Approximate values from a learned model (not calculations):

ML-r2SCAN+rVV10 with HSE06 band edges predicts that monolayer MoTe₂ contacted by MoSi₂ (110) (remark: this method failed a lab check) has an n-type barrier height of 0.51 eV.
ML-r2SCAN+rVV10 with HSE06 band edges predicts that monolayer MoTe₂ contacted by In (001) (remark: this method failed a lab check) has an n-type barrier height of 0.46 eV.
ML-r2SCAN+rVV10 with HSE06 band edges predicts that monolayer phosphorene on VTe2 (remark: this method failed a lab check) has an n-type barrier height of 0.96 eV.
ML-r2SCAN+rVV10 with HSE06 band edges gives monolayer MoSSe (Se side down) contacted by Ti₃C₂Cl₂ (remark: this method failed a lab check) an n-type barrier height of 1.00 eV.
ML-r2SCAN+rVV10 with HSE06 band edges gives monolayer α-In₂Se₃ (octahedral In down) contacted by Pd (100) (remark: this method failed a lab check) an n-type barrier height of -0.15 eV.
ML-r2SCAN+rVV10 with HSE06 band edges gives monolayer PdSe₂ contacted by Pt (111) (remark: this method failed a lab check) an n-type barrier height of 1.05 eV.
ML-r2SCAN+rVV10 with HSE06 band edges gives monolayer WS2 on VN(100) (remark: this method failed a lab check) an n-type barrier height of 0.30 eV.
ML-r2SCAN+rVV10 with HSE06 band edges gives monolayer HfS₂ contacted by Rh (100) (remark: this method failed a lab check) an n-type barrier height of 0.60 eV.
ML-r2SCAN+rVV10 with HSE06 band edges predicts that monolayer MoSSe (S side down) contacted by Sb (0001) (remark: this method failed a lab check) has an n-type barrier height of 0.13 eV.
ML-r2SCAN+rVV10 with HSE06 band edges predicts that monolayer ZrS₃ contacted by ZrSiSe (remark: this method failed a lab check) has an n-type barrier height of 0.29 eV.
ML-r2SCAN+rVV10 with HSE06 band edges gives monolayer α-In₂Se₃ (tetrahedral In down) contacted by Au (100) (remark: this method failed a lab check) an n-type barrier height of 0.42 eV.
ML-r2SCAN+rVV10 with HSE06 band edges predicts that monolayer GaSe contacted by Sb (0001) (remark: this method failed a lab check) has an n-type barrier height of 0.80 eV.
ML-r2SCAN+rVV10 with HSE06 band edges gives monolayer ZrSe₃ contacted by Co (101̄0) (remark: this method failed a lab check) an n-type barrier height of 0.22 eV.
ML-r2SCAN+rVV10 with HSE06 band edges predicts that monolayer Bi₂Te₃ contacted by HfN (100) (remark: this method failed a lab check) has an n-type barrier height of -0.89 eV.
ML-r2SCAN+rVV10 with HSE06 band edges gives monolayer antimonene contacted by Cu (110) (remark: this method failed a lab check) an n-type barrier height of 0.67 eV.
ML-r2SCAN+rVV10 with HSE06 band edges gives monolayer PdS₂ contacted by Sb (011̄2) (remark: this method failed a lab check) an n-type barrier height of 0.48 eV.
ML-r2SCAN+rVV10 with HSE06 band edges gives monolayer WS₂ contacted by VTe₂ (remark: this method failed a lab check) an n-type barrier height of 1.06 eV.
ML-r2SCAN+rVV10 with HSE06 band edges predicts that monolayer HfSe₂ contacted by Cd (0001) (remark: this method failed a lab check) has an n-type barrier height of 0.18 eV.
ML-r2SCAN+rVV10 with HSE06 band edges gives monolayer MoSSe (Se side down) on Au(111) (remark: this method failed a lab check) an n-type barrier height of 0.92 eV.
ML-r2SCAN+rVV10 with HSE06 band edges predicts that monolayer PdSe2 on In(001) (remark: this method failed a lab check) has an n-type barrier height of 0.65 eV.
ML-r2SCAN+rVV10 with HSE06 band edges gives monolayer MoSSe (Se side down) contacted by NiTe₂ (remark: this method failed a lab check) an n-type barrier height of 0.96 eV.
ML-r2SCAN+rVV10 with HSE06 band edges predicts that monolayer GaTe contacted by Rh (100) (remark: this method failed a lab check) has an n-type barrier height of 0.90 eV.
ML-r2SCAN+rVV10 with HSE06 band edges gives monolayer MoSSe (Se side down) contacted by Cd (101̄0) (remark: this method failed a lab check) an n-type barrier height of 0.68 eV.
ML-r2SCAN+rVV10 with HSE06 band edges gives monolayer α-In₂Se₃ (tetrahedral In down) contacted by Nb (110) (remark: this method failed a lab check) an n-type barrier height of 0.49 eV.
ML-r2SCAN+rVV10 with HSE06 band edges predicts that monolayer WSSe (Se side down) contacted by Ti₂CCl₂ (remark: this method failed a lab check) has an n-type barrier height of 1.45 eV.
ML-r2SCAN+rVV10 with HSE06 band edges gives monolayer PtSe2 on TiN(100) (remark: this method failed a lab check) an n-type barrier height of 0.49 eV.
ML-r2SCAN+rVV10 with HSE06 band edges gives monolayer ZrS₃ contacted by Ag (100) (remark: this method failed a lab check) an n-type barrier height of 0.09 eV.
ML-r2SCAN+rVV10 with HSE06 band edges gives monolayer antimonene contacted by VN (100) (remark: this method failed a lab check) an n-type barrier height of 0.44 eV.
ML-r2SCAN+rVV10 with HSE06 band edges gives monolayer InSe contacted by Pt (111) (remark: this method failed a lab check) an n-type barrier height of 0.65 eV.
ML-r2SCAN+rVV10 with HSE06 band edges gives monolayer ZrS3 on As(0001) (remark: this method failed a lab check) an n-type barrier height of 0.16 eV.
ML-r2SCAN+rVV10 with HSE06 band edges gives monolayer BiOI contacted by ZrSiSe (remark: this method failed a lab check) an n-type barrier height of 0.11 eV.
ML-r2SCAN+rVV10 with HSE06 band edges gives monolayer GeS on AuAl2(111) (remark: this method failed a lab check) an n-type barrier height of 0.96 eV.